Values estimated by a neural network (not first-principles results):

Formula & Symmetry & Case & Theory & Result \\
\hline
ScAgGe$_2$ & No. 123 & (101) face & ML-RPBE & RPBE ΔE$_{ads}$(*N) 0.06 eV \\
Ge$_2$TeS$_6$ & No. 14 & (010) face & an ML model of the study of adsorption in HSE06+D4 (starting from r²SCAN+rVV10's structures) & E$_{ads}$ of CO (HSE06+D4) -0.19 eV \\
Sc4Co2O9 & P-3c1 & (0001) surface & an ML model of the study of adsorption in HSE06+D4 (starting from r²SCAN's structures) & F adsorption energy (HSE06+D4) 0.16 eV \\
Mg$_3$B$_2$N$_4$ & No. 13 & (10$\bar{1}$) face & an ML model of the study of adsorption in HSE06 (starting from r²SCAN's structures) & CO adsorption energy (HSE06) -0.42 eV \\
TiNb2C2 & C2/c & (010) surface & an ML model of the study of adsorption in HSE06 (starting from r²SCAN's structures) & H adsorption energy (HSE06) -1.17 eV \\
FeNi3Ga2 & P-3m1 & (10-12) surface & an ML model of the study of adsorption in HSE06+D4 (starting from r²SCAN's structures) & E$_{ads}$ of NH$_3$ (HSE06+D4) -0.96 eV \\
Ba$_4$Hg$_3$Sb & No. 139 & (100) face & ML-RPBE & RPBE ΔE$_{ads}$(*O) -0.95 eV \\
Pb$_7$Pt$_{42}$FeCrSr$_7$ & No. 123 & (110)-oriented surface & an ML model of the study of adsorption in HSE06+D4 (starting from r²SCAN's structures) & E$_{ads}$ of OH (HSE06+D4) -0.59 eV \\
ZrNb$_2$Cd & No. 65 & (001) face & an ML model of the study of adsorption in HSE06 (starting from r²SCAN's structures) & CH$_3$ adsorption energy (HSE06) 0.40 eV \\
Ni$_2$Pd$_5$ & No. 139 & (001) face & ML-RPBE & RPBE ΔE$_{ads}$(*H) -0.30 eV \\
Ca$_3$Rh$_2$Zn$_9$ & No. 71 & (101) face & ML-r²SCAN & H$_2$O adsorption energy (r2SCAN) -0.71 eV \\
Y$_{11}$As$_6$P$_7$Rh$_{14}$ & No. 162 & (0001) face & ML-BEEF-vdW, on RPBE's structures & ΔE$_{ads}$ of N* (DFT, BEEF-vdW) 0.09 eV \\